# Machine-learning estimates for real and hypothetical materials (not simulated directly)

formula	symmetry	method	result
monoclinic Au$_2$Ga$_3$Al	#8	ML-DFT (r2SCAN)	plasma frequency 6.44 eV
cubic IrCu$_3$	#214	ML-DFT (r2SCAN)	plasma frequency 3.25 eV
tetragonal Rb$_3$Pr$_6$Ti$_3$MnO$_7$	#139	ML-DFT (r2SCAN)	plasma frequency 1.89 eV
rhombohedral La$_4$PdZn$_3$	#166	ML-DFT (r2SCAN)	plasma frequency 3.60 eV
triclinic Y$_3$AsTe$_2$	#1	ML-r²SCAN+rVV10	plasma frequency 3.17 eV
hexagonal BaRh$_2$In$_9$	#191	ML-DFT (r2SCAN)	plasma frequency 3.14 eV
tetragonal PdCu$_4$Au$_5$	#123	ML-DFT (r2SCAN)	plasma frequency 7.36 eV
monoclinic Cu$_2$Pd$_2$RhO$_6$	#12	ML-DFT (r2SCAN)	plasma frequency 1.36 eV
La5TlGaFe2	C2221	ML-DFT (r2SCAN)	plasma frequency 1.66 eV
trigonal Y$_3$As$_2$Se	#165	ML-r²SCAN, from the Fermi surface	directionally averaged Drude plasma energy 3.97 eV
IrPdBi2	Pmc21	ML-DFT (r2SCAN)	plasma frequency 3.80 eV
orthorhombic Zn$_6$In$_2$Pt$_{15}$	#55	ML-r²SCAN, from the Fermi surface	directionally averaged Drude plasma energy 3.61 eV
monoclinic Ag$_2$GaSn$_8$	#12	ML-DFT (r2SCAN)	plasma frequency 5.65 eV
tetragonal LaZrY$_2$	#123	ML-DFT (r2SCAN)	plasma frequency 3.38 eV
Li2TlBi	Pbcm	ML-r²SCAN+rVV10	plasma frequency 2.87 eV
Ca3Zr11Sc2S3N12	P21/m	ML-DFT (r2SCAN)	plasma frequency 3.18 eV
rhombohedral GaCuPd$_2$	#160	ML-DFT (r2SCAN)	plasma frequency 6.95 eV
hexagonal Sc$_2$Mn$_{12}$Si$_7$	#174	ML-DFT (r2SCAN)	plasma frequency 1.42 eV
cubic YRh$_2$Si	#225	ML-DFT (r2SCAN)	plasma frequency 4.29 eV
rhombohedral TiCuAuAl	#166	ML-DFT (r2SCAN)	plasma frequency 3.55 eV
monoclinic Ba$_2$Cu$_2$InGe$_3$	#8	ML-DFT (r2SCAN)	plasma frequency 3.27 eV
Nb2VNi9P9	Cm	ML-r²SCAN+rVV10	plasma frequency 2.02 eV
Fe6Ni5Ga	Immm	ML-DFT (r2SCAN)	plasma frequency 5.82 eV
tetragonal Sc$_2$TaRu$_5$Si$_2$	#127	ML-DFT (r2SCAN)	plasma frequency 2.59 eV
tetragonal NbIrLi$_2$	#99	ML-DFT (r2SCAN)	plasma frequency 4.11 eV
hexagonal Mg$_4$Al$_5$	#194	ML-DFT (r2SCAN)	plasma frequency 5.57 eV
HgSnBi2	Fm-3m	ML-r²SCAN+rVV10	plasma frequency 8.74 eV
orthorhombic Ag$_7$SeS$_2$F$_2$	#44	ML-DFT (r2SCAN)	plasma frequency 2.22 eV
trigonal Sr$_3$Rh$_2$Pd$_2$Al$_4$	#164	ML-r²SCAN+rVV10	plasma frequency 4.03 eV
orthorhombic Ca$_2$Pt$_9$Al$_{16}$	#71	ML-DFT (r2SCAN)	plasma frequency 4.22 eV
Zr7GeTe22	Amm2	ML-DFT (r2SCAN)	plasma frequency 2.53 eV
Co3Te6Pd6PtRh2Se2	P-6	ML-DFT (r2SCAN)	plasma frequency 2.14 eV